Estimates, from a fitted model

Columns: ML-estimated work function φ [electron volts]; ML-estimated polycrystalline shear modulus [GPa]; ML-estimated mean atomic volume [Å³]; ML-estimated total thermal conductivity [W/(m K)]; ML-estimated enthalpy of formation [eV atom⁻¹]
BeTeH₁₀C₃N₂ is 4.81 7.1 10.7 2.33 -0.22
Ba₀.₂₂₈₆Ta₀.₅₃₃₄Si₂ is 3.90 93 17.0 12.1 -0.35
Ru₀.₆₇Ir₀.₃₃O₂ is 5.97 99 10.5 39.9 -1.00
K₀.₈Cs₀.₂ is 2.17 0.95 84 40.9 0.00
GdAl₀.₆₇Si₁.₃₃ is 3.81 54 20 13.6 -0.67
Pt₂Sn [I4/mmm] is 4.84 48.9 18.3 70 -0.42
CsNd₂NaSe₄ [Cmcm] is 4.03 21.3 31 1.35 -1.93
Ni₂AgAlO₄ is 5.25 59 10.4 4.78 -1.73
NiSnO₂ is 5.08 33.1 13.9 6.2 -1.34
Cd0.25Ba0.75Li2SnSe4 is 4.94 17.1 26 0.95 -1.20
In₂Ag₇As₃Se₁₄ is 5.43 14.1 24 0.306 -0.22
La₀.₅₄Sr₀.₄₆B₆ is 2.62 149 10.1 42.7 -0.47
As₆PdSe₁₁ is 5.32 13.1 25 1.59 -0.17
AgBi(AsSe3)2 is 5.35 15.1 25 0.63 -0.17
Ru₀.₅Rh₀.₅B₅.₈₇ is 5.28 167 7.8 26.7 -0.21
MgRuIn is 4.12 46.8 18.0 12.4 -0.19
Ce₈Te₃ is 2.80 25.1 31 2.78 -0.96
Cs₀.₉₆K₀.₀₄ is 1.97 0.76 109 18.2 -0.09
Ho₅In₃ is 3.48 27.5 28 4.06 -0.53
CaCd₆ is 4.07 26.1 23 42.3 -0.20
GdTm is 3.14 26.0 31 9.0 -0.09
Cs₂KRh(CP)₆ is 3.63 8.4 26 1.94 0.08
LiBi(PtSe₃)₂ is 5.26 19.4 23 1.62 -0.47
Co₀.₀₅Rh₀.₉₅ is 5.21 146 13.7 117 0.03
La₀.₈₇Sr₀.₁₃B₆ is 2.58 127 10.3 75 -0.53
SrCu₄ is 3.20 28.1 17.1 63 -0.04
Cs3Cl60 is 5.48 3.71 29 0.99 -0.34
P₀.₈₅As₀.₁₅ is 4.41 22.1 19.9 12.2 -0.03
Se2SiS4 is 5.22 7.5 26 1.93 -0.31
CH₆NHfI₃ is 4.70 7.8 18.6 1.34 -0.56
Sn₂Sb₂Se₅ [Fm-3m] is 5.29 19.2 27 0.61 -0.37
ZnTe₃P [C2/m] is 5.08 14.7 29 1.30 -0.18